Estimated by a model fitted to DFT

estimated r²SCAN+rVV10 predicts that the CoPt (100)/GaF3 (01-12) interface (remark: this method failed a lab check: work of separation) has an interface separation energy of 0.7 J/m^2. estimated r²SCAN+rVV10 predicts that the YMg (100)/Ti3Ge (110) interface has an interface separation energy of 2.4 J/m^2. estimated r²SCAN+rVV10 predicts that the Zr3AlN (021)/MgAu (110) interface has an interface separation energy of 2.7 J/m^2. estimated r²SCAN+rVV10 predicts that the FeRh (100)/XeF2 (101) interface (remark: this method failed a lab check: work of separation) has an interface separation energy of 6.8 J/m^2. estimated r²SCAN+rVV10 gives Pnma SrY2O4(001) on P21/c XeF4(10-2) an interface separation energy of 1.4 J/m^2. estimated r²SCAN+rVV10 gives the NiAl (111)/BaSiF6 (10-10) interface (remark: this method failed a lab check: work of separation) an interface separation energy of 0.4 J/m^2. estimated r²SCAN+rVV10 gives the NdTe (100)/NaH (100) interface (remark: this method failed a lab check: work of separation) an interface separation energy of 0.4 J/m^2. estimated r²SCAN+rVV10 gives the YB12 (110)/NdSb (100) interface an interface separation energy of 1.9 J/m^2.